Estimates, from a fitted model

Each compound, then its ML-estimated band gap [electron volts]
CsTi(AgS₂)₂ 1.9
Na6PS5Cl 3.4
BiS₀.₉Se₀.₁I (Pnma) 1.5
PbSbO2Cl0.02Br0.98 (I4/mmm) 2.7
Sr2.92Ca0.08Fe2O5Br2 2.1
Ni₀.₈Fe₀.₂O 3.4
In₄PbS₇ 1.8
CuSb₀.₄₉Bi₀.₅₁S₂ 1.2
Sr1.92Mn0.08MgB2O6 5.1
K0.97Li0.03Ti2F7 5.9
KSmSe₂ 3.0
O8P2SrZr 5.7
ZnTcO₃ 1.4
KCuGeSe₃ 1.5
CaO₂Ge₁.₅Se₀.₅ 2.4
Hg₃GeOF₃ 2.7
Ce₃SeO₇ 3.0
La₂Ga₀.₃₃AsS₄.₉₈O₀.₀₂ 2.2
Eu₀.₄₅Ba₀.₅₅Cd₂As₂ 0.62
KSrAlF6 10.8
ZnGe0.2Sn0.8As2 0.73
Cu₂Mg₀.₁Cd₀.₉SnS₄ 1.4
ZnLi₂TiSe₄ 1.8
Nd2CoIrO6 0.36